Learned estimates of DFT results for possibly hypothetical materials (not calculations):

At the ML-HSE06 hybrid DFT level, K vacancy in K2BaAuBO3 (space group P63/mmc) (remark: further charges may be stable) shows a (+/0) CTL above the VBM of 0.08 eV. At the ML-DD-RSH-CAM level, Mn on W's site in Ba3W2O9 (space group R-3c) (remark: further charges may be stable) shows a (+/0) CTL above the VBM of 1.13 eV. At the ML-DD-RSH-CAM level, V$_{\mathrm{O}}$ in YPO$_4$ (space group I4$_1$/amd) (remark: further charges may be stable) shows a (+/0) CTL above the VBM of 4.14 eV. According to ML-HSE06 hybrid DFT, Te on Sb's site in K2AgSb (space group Cmcm) (remark: further charges may be stable) has a (+/0) CTL above the VBM of 1.67 eV. At the ML-r2SCAN with HSE06 band edges level, Mg on Rb's site in RbMgScTe3 (space group P21/m) (remark: further charges may be stable) shows a (+/0) CTL above the VBM of 1.36 eV. At the ML-DD-RSH-CAM level, V$_{\mathrm{S}}$ in Ruddlesden-Popper Ba$_3$Zr$_2$S$_7$ (space group I4/mmm) (remark: further charges may be stable) shows a (+/0) CTL above the VBM of 1.70 eV. According to ML-HSE06 hybrid DFT, Se on Ba's site in Fr3Ba3Sr4P3Se18 (space group P3m1) (remark: further charges may be stable) has a (+/0) CTL above the VBM of 0.38 eV. According to ML-DD-RSH-CAM, S$_{\mathrm{i}}$ in CdS (space group P4$_2$/mcm) (remark: further charges may be stable) has a (+/0) CTL above the VBM of 1.00 eV. At the ML-HSE06 hybrid DFT level, V$_{\mathrm{O}}$ in Tl$_2$Pt$_2$O$_7$ pyrochlore (remark: further charges may be stable) shows a (+/0) CTL above the VBM of 1.22 eV. According to ML-r2SCAN with HSE06 band edges, V$_{\mathrm{Sn}}$ in Sn(OH)Br (space group P4$_2$/nmc) (remark: further charges may be stable) has a (+/0) CTL above the VBM of 0.48 eV. According to ML-r2SCAN with HSE06 band edges, Sb$_{\mathrm{i}}$ in Rb$_3$SbO$_3$ (space group I$\bar{4}$3m) (remark: further charges may be stable) has a (+/0) CTL above the VBM of 1.91 eV. According to ML-HSE06 hybrid DFT, S$_{\mathrm{Co}}$ in BaCoGeS$_4$ (space group P2$_1$/m) (remark: further charges may be stable) has a (+/0) CTL above the VBM of 0.68 eV. According to ML-HSE06 hybrid DFT, Co$_{\mathrm{Pd}}$ in MgHgTe$_2$Pd$_2$O$_{12}$ (space group P$\bar{3}$1c) (remark: further charges may be stable) has a (+/0) CTL above the VBM of 0.02 eV. According to ML-r2SCAN+rVV10 with HSE06 band edges, Te on Sb's site in YZr3Ni5Sb5 (space group P1) (remark: further charges may be stable) has a (+/0) CTL above the VBM of 0.56 eV. At the ML-HSE06 hybrid DFT level, Po$_{\mathrm{Cd}}$ in Po$_4$CdTb$_2$ (space group R$\bar{3}$m) (remark: further charges may be stable; 4f levels left out) shows a (+/0) CTL above the VBM of 0.24 eV. According to ML-r2SCAN+rVV10 with HSE06 band edges, Cl$_{\mathrm{O}}$ in CrO$_2$Cl$_2$ (space group Pmc2$_1$) (remark: further charges may be stable) has a (+/0) CTL above the VBM of 1.40 eV.